# ML estimates for known or invented materials

When the GdHf2N3(10-11) surface (P-3m1) is calculated with ML-DFT-r2SCAN, the surface energy is 1.90 J/m².

When the Nb3Au/AlGaN2(000-1) interface is calculated with ML-DFT-r2SCAN, the interface energy is 0.59 J/m².

We ran ML-DFT-r2SCAN on a-Co95Zr5 (remark: a learned potential made the glass) and found that its density is 8.75 g/cm³.

We ran ML-DFT (LDA) on K2CdHgI6 (P2/m) and found that its shear modulus is 6.4 GPa.

When R-3m NaYS2(0001) on I4/mmm WSi2(110) is calculated with ML-r2SCAN+rVV10 (remark: this method failed a lab check), the work of separation is 0.43 J/m².

We ran ML-r2SCAN+rVV10 on Fm-3m Co(110) on P41212 MgAs4(101) (remark: this method failed a lab check) and found that its work of separation is 2.43 J/m².

When Bi3CuGe5MoO18 (P1) is calculated with ML-DFT-r2SCAN, the formation energy is -1.60 eV per atom.

We ran ML-HSE06+SOC on a Si/Al0.1875Ga0.8125As heterostructure (substrate: Si0.25Ge0.75(001)) (remark: this method failed a lab check) and found that its hole barrier from the first layer into the second is -0.05 eV.

When the largely disordered Y3Tl/a-HfO2 interface, with 4.5 interfacial O atoms per nm² is calculated with ML-DFT-r2SCAN (remark: a learned potential made the glass), the unrelaxed work of separation is 3.99 J/m².

We ran ML-r2SCAN+rVV10 on Fm-3m LaSe(100) on 6H SiC(0001)A, lattice match 2 (remark: this method failed a lab check) and found that its work of separation is 2.75 J/m².

We ran ML-r2SCAN+rVV10 with HSE06 band edges on Fm-3m MgS(100)/P21/c Ba2TiO4(10-1) and found that its valence offset (film less substrate) is 1.63 eV.

We ran ML-DD-RSH-CAM on Ba vacancy in BaAg2S2 (I4/mmm) (remark: further charges may be stable) and found that its transition level above valence band (+1/0) is 0.12 eV.

When CoRu3 (Cmmm) is calculated with ML-DFT-r2SCAN, the predicted band gap is 0.00 eV.

We ran ML-r2SCAN with HSE06 band edges on a tellurium monovacancy (V_Te) in RaW2TeO9 (P21) (under the most favorable growth conditions for the defect) (remark: further charges may be stable) and found that its formation energy with Fermi level in mid gap is 4.17 eV.

When a sulfur-on-strontium antisite (S_Sr) in Sr2SiS4 (P21/m) is calculated with ML-r2SCAN with HSE06 band edges (remark: further charges may be stable), the transition level above valence band (0/-1) is 1.64 eV.

When the HfRh6Si4(20-23) surface (P-6m2) is calculated with ML-RPBE, the adsorption energy of OH by RPBE is -1.14 eV.

We ran ML-r2SCAN+rVV10 on P-3m1 MgI2(01-11) on Fm-3m MgO(100) (remark: this method failed a lab check) and found that its work of separation is 0.33 J/m².

We ran ML-DFT-r2SCAN on Zr3Rh2GeZnAl2 (Amm2) and found that its bulk modulus is 148 GPa.

We ran ML-r2SCAN+rVV10 on a neutral tellurium monovacancy (V_Te) in BeAlAsTe (Pmn21) (μ_Te at the Te-rich limit) and found that its formation energy is 4.12 eV.

We ran ML-DFT-r2SCAN on CaPt2GaAl (I-4m2) and found that its plasma frequency is 6.01 eV.

We ran ML-DFT-HSE06 on Ge on As's site in Sc2Ir2GaAs (I-42d) (remark: further charges may be stable) and found that its transition level above valence band (0/-1) is 0.00 eV.

When BaYAgSe3 (Cmcm) is calculated with ML-r2SCAN and r2SCAN+rVV10, the static dielectric constant is 15.1.

We ran ML-DFT-HSE06 on Ba3CrMo12C14 (I4mm) and found that its predicted band gap is 0.00 eV.

When ErAsS (Pnma) is calculated with ML-DFT-r2SCAN, the shear modulus is 62 GPa.